Predictions of a model fitted to DFT for real and hypothetical materials

We ran ML-DFT (r2SCAN) on Ti₄Rh₅Cu in P4/mmm and found that its plasma frequency is 3.6 eV. When Al₃Zn₂Ga₄ in C2/m is calculated with ML-DFT (r2SCAN), the plasma frequency is 8.9 eV. When Pd3AuIr3Si2 in P-62m is calculated with ML-DFT (r2SCAN), the plasma frequency is 3.9 eV. We ran ML-DFT (r2SCAN) on Sc2Mn4GaGe3 in P-4m2 and found that its plasma frequency is 2.0 eV. We ran ML-DFT (r2SCAN) on Hf2Ti3Mo2N8 in I-4m2 and found that its plasma frequency is 3.8 eV. When Ag₂MnAsS₄ in I4̄ is calculated with ML-DFT (r2SCAN), the plasma frequency is 1.1 eV. We ran ML-DFT (r2SCAN) on Co₂Pt₉Zn in P4/mmm and found that its plasma frequency is 4.8 eV. When Hf6N in P-31m is calculated with ML-DFT (r2SCAN), the plasma frequency is 2.6 eV.